Approximate values from a learned model for real and hypothetical materials (not simulated directly):

We ran ML-r2SCAN with spin–orbit coupling on K9Ta2NbTe12 in Cmmm and found that its valence-band spin splitting is 0.0 meV.
When C9H11NOS in P-1 is calculated with ML-r2SCAN with spin–orbit coupling, the valence-band spin splitting is 0.0 meV.
When C3H5N9O3 in P2_1 is calculated with ML-r2SCAN with spin–orbit coupling, the valence-band spin splitting is 0.0 meV.
When KLiH8N8 in Pm is calculated with ML-r2SCAN with spin–orbit coupling, the valence-band spin splitting is 0.0 meV.
We ran ML-r2SCAN with spin–orbit coupling on FrNa2H3 in R3m and found that its valence-band spin splitting is 0.3 meV.
We ran ML-r2SCAN with spin–orbit coupling on Ba3CaO4 in Cmmm and found that its valence-band spin splitting is 0.0 meV.
When GaTaO4 in Cmcm is calculated with ML-r2SCAN with spin–orbit coupling, the valence-band spin splitting is 0.0 meV.
We ran ML-r2SCAN with spin–orbit coupling on HfSi2O6 in C2/c and found that its valence-band spin splitting is 0.0 meV.
When C6H18SGe2 in P1 is calculated with ML-r2SCAN with spin–orbit coupling, the valence-band spin splitting is 3.9 meV.
When Cl2Ge in Pnma is calculated with ML-r2SCAN with spin–orbit coupling, the valence-band spin splitting is 0.0 meV.
We ran ML-r2SCAN with spin–orbit coupling on NbOF3 in P2_1/c and found that its valence-band spin splitting is 0.0 meV.
We ran ML-r2SCAN with spin–orbit coupling on Sr3Te6Pd3WO21 in P-1 and found that its valence-band spin splitting is 0.0 meV.